Output of a DFT surrogate for possibly hypothetical materials (not calculations)

Task: estimate the ML-HSE06+SOC result for an AlGaSb (Al fraction 0.8125)/AlGaSb (Al fraction 0.0625) heterostructure, strained to InP (001) (remark: this method failed a lab check).
Answer: ΔE_c (Al0.0625Ga0.9375Sb relative to Al0.8125Ga0.1875Sb) 0.04 eV

Q: What does ML-HSE06+SOC give for an AlGaN (Al fraction 0.4375)/InAlN (In fraction 0.1875) heterostructure, strained to In0.1875Ga0.8125N (0001) (remark: this method failed a lab check)?
A: The ΔE_c (In0.1875Al0.8125N relative to Al0.4375Ga0.5625N) is -0.07 eV.

Task: estimate the ML-HSE06+SOC result for an InAsP (P fraction 0.6875)/MgSeTe (Te fraction 0.1875) heterostructure, strained to InP (110) (remark: this method failed a lab check).
Answer: ΔE_c (MgSe0.8125Te0.1875 relative to InAs0.3125P0.6875) 0.91 eV

Q: What does ML-HSE06+SOC give for AlAs0.9375P0.0625/GaAs on InP(001) (remark: this method failed a lab check)?
A: The ΔE_c (GaAs relative to AlAs0.9375P0.0625) is -0.33 eV.

Q: What does ML-HSE06+SOC give for an InAsP (P fraction 0.4375)/In0.125Al0.8125Ga0.0625As0.4375Sb0.5625 heterostructure, strained to In0.625Al0.375As (001) (remark: this method failed a lab check)?
A: The ΔE_c (In0.125Al0.8125Ga0.0625As0.4375Sb0.5625 relative to InAs0.5625P0.4375) is 0.99 eV.

Task: estimate the ML-HSE06+SOC result for an InP/Ge heterostructure, strained to InP (001) (remark: this method failed a lab check).
Answer: ΔE_c (Ge relative to InP) -0.20 eV

Task: estimate the ML-HSE06+SOC result for an In0.0625Al0.5Ga0.4375N/AlGaN (Al fraction 0.125) heterostructure, strained to GaN (10−10) (remark: this method failed a lab check).
Answer: ΔE_c (Al0.125Ga0.875N relative to In0.0625Al0.5Ga0.4375N) -0.20 eV

Task: estimate the ML-HSE06+SOC result for an AlGaP (Al fraction 0.8125)/GaP heterostructure, strained to Si (001) (remark: this method failed a lab check).
Answer: ΔE_c (GaP relative to Al0.8125Ga0.1875P) 0.36 eV

Q: What does ML-HSE06+SOC give for an InP/In0.375Ga0.625As0.25P0.75 heterostructure, strained to GaSb (001) (remark: this method failed a lab check)?
A: The ΔE_c (In0.375Ga0.625As0.25P0.75 relative to InP) is -0.04 eV.

Q: What does ML-HSE06+SOC give for an In0.25Ga0.75As0.1875Sb0.8125/InAs heterostructure, strained to GaSb (001) (remark: this method failed a lab check)?
A: The ΔE_c (InAs relative to In0.25Ga0.75As0.1875Sb0.8125) is -0.59 eV.

Q: What does ML-HSE06+SOC give for a Zn0.0625Cd0.0625Mg0.875S/CdSe heterostructure, strained to Ge (110) (remark: this method failed a lab check)?
A: The ΔE_c (CdSe relative to Zn0.0625Cd0.0625Mg0.875S) is -1.19 eV.

Task: estimate the ML-HSE06+SOC result for In0.4375Al0.5625As/Al0.25Ga0.75As0.5Sb0.5 on InP(001) (remark: this method failed a lab check).
Answer: ΔE_c (Al0.25Ga0.75As0.5Sb0.5 relative to In0.4375Al0.5625As) 0.12 eV

Task: estimate the ML-HSE06+SOC result for a CdSe/HgZnTe (Hg fraction 0.3125) heterostructure, strained to CdSe0.875Te0.125 (001) (remark: this method failed a lab check).
Answer: ΔE_c (Hg0.3125Zn0.6875Te relative to CdSe) 0.66 eV

Task: estimate the ML-HSE06+SOC result for a GaAs/GaAsP (P fraction 0.1875) heterostructure, strained to InP (001) (remark: this method failed a lab check).
Answer: ΔE_c (GaAs0.8125P0.1875 relative to GaAs) 0.10 eV

Task: estimate the ML-HSE06+SOC result for an AlGaAs (Al fraction 0.5)/InGaP (In fraction 0.1875) heterostructure, strained to GaAs (001) (remark: this method failed a lab check).
Answer: ΔE_c (In0.1875Ga0.8125P relative to Al0.5Ga0.5As) -0.17 eV

Q: What does ML-HSE06+SOC give for an In0.8125Ga0.1875As0.8125Sb0.1875/GaAs heterostructure, strained to In0.25Al0.75Sb (001) (remark: this method failed a lab check)?
A: The ΔE_c (GaAs relative to In0.8125Ga0.1875As0.8125Sb0.1875) is 0.07 eV.

Q: What does ML-HSE06+SOC give for a ZnCdTe (Zn fraction 0.625)/Cd0.25Mg0.75S0.1875Te0.8125 heterostructure, strained to GaSb (110) (remark: this method failed a lab check)?
A: The ΔE_c (Cd0.25Mg0.75S0.1875Te0.8125 relative to Zn0.625Cd0.375Te) is 0.07 eV.

Q: What does ML-HSE06+SOC give for a Ge/AlGaP (Al fraction 0.1875) heterostructure, strained to GaP (001) (remark: this method failed a lab check)?
A: The ΔE_c (Al0.1875Ga0.8125P relative to Ge) is 0.12 eV.

Task: estimate the ML-HSE06+SOC result for a GaAsSb (Sb fraction 0.6875)/GaAlAs (Ga fraction 0.25) heterostructure, strained to In0.82Al0.18As (001) (remark: this method failed a lab check).
Answer: ΔE_c (Ga0.25Al0.75As relative to GaAs0.3125Sb0.6875) 0.18 eV

Task: estimate the ML-HSE06+SOC result for an InAlAs (In fraction 0.75)/InAlAs (In fraction 0.5625) heterostructure, strained to InP (110) (remark: this method failed a lab check).
Answer: ΔE_c (In0.5625Al0.4375As relative to In0.75Al0.25As) 0.21 eV

Task: estimate the ML-HSE06+SOC result for a GaAs/ZnSTe (Te fraction 0.5625) heterostructure, strained to GaAs (001) (remark: this method failed a lab check).
Answer: ΔE_c (ZnS0.4375Te0.5625 relative to GaAs) 0.46 eV

Q: What does ML-HSE06+SOC give for an Al0.75Ga0.25As0.4375P0.5625/HgZnS (Hg fraction 0.625) heterostructure, strained to GaAs (001) (remark: this method failed a lab check)?
A: The ΔE_c (Hg0.625Zn0.375S relative to Al0.75Ga0.25As0.4375P0.5625) is -1.03 eV.

Q: What does ML-HSE06+SOC give for In0.1875Al0.625Ga0.1875As/Al0.125Ga0.875As on InP(110) (remark: this method failed a lab check)?
A: The ΔE_c (Al0.125Ga0.875As relative to In0.1875Al0.625Ga0.1875As) is -0.48 eV.

Q: What does ML-HSE06+SOC give for In0.4375Ga0.5625Sb/In0.25Ga0.75As0.1875Sb0.8125 on In0.375Al0.625As(001) (remark: this method failed a lab check)?
A: The ΔE_c (In0.25Ga0.75As0.1875Sb0.8125 relative to In0.4375Ga0.5625Sb) is 0.04 eV.